Estimates, from a fitted model

# ML-estimated volume per atom [Å³]; ML-estimated bulk modulus [GPa]; ML-estimated thermal conductivity [W/(m K)]; ML-estimated formation enthalpy [eV per atom]
TmCoGe2 17.06 121 16 -0.62
Tb0.99Ho0.01S 20.9 97 31 -2.31
Na5CaAs4H9O18 11.73 40.5 1.6 -1.65
Ag2B6H24I4N6Ni 12.47 15.9 1.2 -0.37
F3H8MoN3S3 11.92 13.5 1.4 -0.68
cobalt monohydride (CoH) 6.49 196 37 0.01
GaH4NO6 9.70 24.0 1.4 -1.00
Nd3TaS2.85Se0.15O4 17.48 103 1.3 -3.00
CaH7O9Y3 (P-1, no. 2) 9.59 83 1.9 -2.39
Bi2NbPt2Y 22.4 119 1.6 -0.68
HHfNaO4Zn 11.34 93 2.2 -2.45
LuPt8V4 15.18 222 11 -0.59
HoBPt (P63mc) 15.87 155 16 -0.91
lanthanum sulfide iodide (LaSI) 32.1 37.2 1.0 -2.22
Sn0.86Ru0.14O2 11.59 215 18 -1.84
SiPH4C5NO3 11.81 16.2 3.0 -0.72
SrSb2H2F14 14.04 17.5 1.2 -2.54
CsSe3Si 32.6 12.7 0.74 -0.96
NaO12P3Ti2 12.63 74 3.0 -2.80
CuH6CN2S3 12.50 15.3 1.5 -0.21
Ba2O6SrW 15.76 112 1.6 -2.97
La2Ni0.7Zn0.3RuO6 12.30 156 2.1 -2.59
Br3CoTl 28.1 18.8 0.66 -0.81
W17Y2 16.91 258 45 0.06
Fe2GeP 12.34 149 6.5 -0.34
Ga3Te2.94Pt0.06I 32.0 24.0 1.0 -0.53
Ce2Ni2Si 19.58 80 4.7 -0.62
Cs2FO2Y (P2_1/m, no. 11) 22.4 43.1 0.9 -2.95
KTaP4O13 (P212121) 14.55 28.2 2.6 -2.59
Er2NiO5Sr 12.78 145 2.5 -3.14
Nd3ZrC 26.3 61 6.9 -0.30
Al2CaF14MgSr2 12.54 72 2.0 -4.05